Crystal & Method & Valence offset (film less substrate) [eV] \\
\hline
MgTiO$_3$(0001) with an AgAlTe$_2$(101) overlayer & ML-r2SCAN+rVV10 with HSE06 band edges & 2.76 \\
ZnO$_2$H$_2$(101) with a monoclinic Al$_2$O$_3$(100) overlayer, coincidence cell 2 & ML-r2SCAN+rVV10 with HSE06 band edges & 0.36 \\